Estimated by a model fitted to DFT

monoclinic HfO2 (space group P2_1/c, monoclinic), interstitial chromium paired with a magnesium dopant on a hafnium site by estimated HSE06 hybrid DFT => pair binding energy (positive means attraction) for (Mg_Hf–Cr_i)⁻² formed from Mg_Hf⁻² + Cr_i⁰ 0.65 eV
β-Ga2O3, oxygen self-interstitial paired with interstitial nitrogen by estimated HSE06 hybrid DFT => pair binding energy (positive means attraction) for (N_i–O_i)⁻¹ formed from N_i⁻¹ + O_i⁰ 0.9 eV
zircon-type HfSiO4, interstitial copper paired with a phosphorus dopant on a silicon site by ML-HSE06 hybrid DFT => pair binding energy (positive means attraction) for p-type limit, EF = Ev -1.21 eV
diamond (C), substitutional scandium dopant paired with a substitutional cadmium dopant by ML-estimated HSE06 hybrid DFT => pair binding energy (positive means attraction) for (Cd_C–Sc_C)⁻² formed from Cd_C⁻¹ + Sc_C⁻¹ 1.82 eV
β-Si3N4, silicon vacancy paired with a hafnium dopant on a silicon site by ML-HSE06 hybrid DFT => pair binding energy (positive means attraction) for (Hf_Si–V_Si)⁻³ formed from Hf_Si⁰ + V_Si⁻³ 1.29 eV
wurtzite GaN (space group P63mc), vacancy of Ga next to interstitial Li by estimated HSE06 hybrid DFT => pair binding energy (positive means attraction) for neutral defects 3.62 eV
2H-WSe2, lanthanum dopant on a tungsten site paired with a germanium dopant on a tungsten site by surrogate HSE06 hybrid DFT => pair binding energy (positive means attraction) for (Ge_W–La_W)⁻² formed from Ge_W⁻¹ + La_W⁻¹ 0.04 eV
theta-Al2O3, carbon dopant on an oxygen site paired with an arsenic dopant on an oxygen site by surrogate HSE06 hybrid DFT => pair binding energy (positive means attraction) for (As_O–C_O)⁺² formed from As_O⁺¹ + C_O⁺¹ 3.16 eV
zinc-blende Si0.5Ge0.5, interstitial carbon paired with a boron dopant on a germanium site, atomically ordered alloy by ML-predicted HSE06 hybrid DFT => pair binding energy (positive means attraction) for n-type limit, EF = Ec 0.57 eV
Si2N2O (space group Cmc21), interstitial C next to interstitial Mn by surrogate HSE06 hybrid DFT => pair binding energy (positive means attraction) for EF = Ev + Eg/2 2.13 eV
CuAu-I ordered In0.5Ga0.5As (space group P-4m2, tetragonal), silicon dopant on an indium site paired with a magnesium dopant on an indium site, atomically ordered alloy by estimated HSE06 hybrid DFT => pair binding energy (positive means attraction) for EF = Ev + Eg/2 0.27 eV
3C-SiC, interstitial chromium paired with a germanium dopant on a silicon site by ML-HSE06 hybrid DFT => pair binding energy (positive means attraction) for n-type limit, EF = Ec -0.07 eV